## a-Ga–Ge–Si–Se (6 at.% Ga, 7 at.% Ge, 37 at.% Si and 50 at.% Se)
ML-r²SCAN+rVV10 results
remark: a learned potential made the glass
formation energy per atom (E_form): -0.27 eV atom⁻¹

## amorphous Fe41Co48B11
ML-r²SCAN results
remark: a learned potential made the glass
formation energy per atom (E_form): 0.05 eV atom⁻¹

## a-Al-La-Sc-O-N (cation ratio Al:La:Sc = 71:23:6, N/(N+O) = 0.12)
ML-r²SCAN+rVV10 results
remark: a learned potential made the glass
formation energy per atom (E_form): -3.14 eV atom⁻¹

## amorphous zinc gallium indium oxide (Zn0.66Ga0.24In0.1O1.17)
ML-r²SCAN+rVV10 results
remark: a learned potential made the glass
formation energy per atom (E_form): -1.69 eV atom⁻¹

## a-SiBC (atomic ratio Si:B:C = 32:53:15, 2.150 g/cc)
ML-r²SCAN+rVV10 results
remark: a learned potential made the glass
formation energy per atom (E_form): 0.37 eV atom⁻¹

## amorphous Hf66Nb34 oxide
ML-r²SCAN+rVV10 results
remark: a learned potential made the glass
formation energy per atom (E_form): -3.41 eV atom⁻¹

## a-SiLaAlOx (Si:La:Al = 65:26:9)
ML-r²SCAN+rVV10 results
remark: a learned potential made the glass
formation energy per atom (E_form): -3.22 eV atom⁻¹

## a-Ga–Te–S (18 at.% Ga, 71 at.% Te and 11 at.% S)
ML-r²SCAN+rVV10 results
remark: a learned potential made the glass
formation energy per atom (E_form): -0.13 eV atom⁻¹

## a-In–Ge–Sb–Se (18 at.% In, 5 at.% Ge, 5 at.% Sb and 72 at.% Se)
ML-r²SCAN+rVV10 results
remark: a learned potential made the glass
formation energy per atom (E_form): -0.27 eV atom⁻¹

## a-In–W–As–Se (55 at.% In, 38 at.% W, 4 at.% As and 3 at.% Se)
ML-r²SCAN+rVV10 results
remark: a learned potential made the glass
formation energy per atom (E_form): 0.34 eV atom⁻¹

## amorphous Hf75Sn13Sb12 oxide
ML-r²SCAN+rVV10 results
remark: a learned potential made the glass
formation energy per atom (E_form): -3.18 eV atom⁻¹

## a-NbYOx (Nb:Y = 90:10)
ML-r²SCAN+rVV10 results
remark: a learned potential made the glass
formation energy per atom (E_form): -2.94 eV atom⁻¹

## a-Al-Si-La-O-N (cation ratio Al:Si:La = 62:21:17, N/(N+O) = 0.5)
ML-r²SCAN+rVV10 results
remark: a learned potential made the glass
formation energy per atom (E_form): -2.28 eV atom⁻¹

## amorphous N at 3.219 g/cm³
ML-r²SCAN+rVV10 results
remark: a learned potential made the glass
formation energy per atom (E_form): 0.03 eV atom⁻¹

## a-Ti–Sb (49 at.% Ti and 51 at.% Sb)
ML-r²SCAN+rVV10 results
remark: a learned potential made the glass
formation energy per atom (E_form): -0.29 eV atom⁻¹

## amorphous Nb52Sr32Ti16 oxide
ML-r²SCAN+rVV10 results
remark: a learned potential made the glass
formation energy per atom (E_form): -3.12 eV atom⁻¹

## a-SiKMgGeOx (Si:K:Mg:Ge = 69:21:5:5)
ML-r²SCAN+rVV10 results
remark: a learned potential made the glass
formation energy per atom (E_form): -2.83 eV atom⁻¹

## a-La–As–Te–S (28 at.% La, 12 at.% As, 20 at.% Te and 40 at.% S)
ML-r²SCAN+rVV10 results
remark: a learned potential made the glass
formation energy per atom (E_form): -1.24 eV atom⁻¹

## a-Zr–B (51 at.% Zr and 49 at.% B)
ML-r²SCAN results
remark: a learned potential made the glass
formation energy per atom (E_form): -0.43 eV atom⁻¹

## Fe–Co–Mo metallic glass (58 at.% Fe, 22 at.% Co and 20 at.% Mo)
ML-r²SCAN results
remark: a learned potential made the glass
formation energy per atom (E_form): 0.20 eV atom⁻¹

## a-Fe–Ga–B (51 at.% Fe, 5 at.% Ga and 44 at.% B)
ML-r²SCAN results
remark: a learned potential made the glass
formation energy per atom (E_form): -0.01 eV atom⁻¹

## amorphous Ga20As23Ge57
ML-r²SCAN+rVV10 results
remark: a learned potential made the glass
formation energy per atom (E_form): 0.04 eV atom⁻¹

## a-B–Se (14 at.% B and 86 at.% Se)
ML-r²SCAN results
remark: a learned potential made the glass
formation energy per atom (E_form): -0.07 eV atom⁻¹

## a-LaAlTiZrOx (La:Al:Ti:Zr = 32:25:22:21)
ML-r²SCAN+rVV10 results
remark: a learned potential made the glass
formation energy per atom (E_form): -3.55 eV atom⁻¹